Estimates, from a fitted model

Columns: ML-estimated direct band gap [eV]; ML-estimated enthalpy of formation [eV/atom]
Ga1.76Fe0.24S3 | 2.34 -0.90
Ce2ErB2N5 | 2.05 -1.67
Cs2KBiBr1.12I4.88 | 2.67 -1.24
In5HfBaAs4P3 | 1.07 -0.58
NbAg3Se4 | 2.43 -0.45
CdLi8I2O4 | 4.69 -1.81
ErScO3 | 6.33 -3.94
BaRbAsO4 | 6.19 -2.40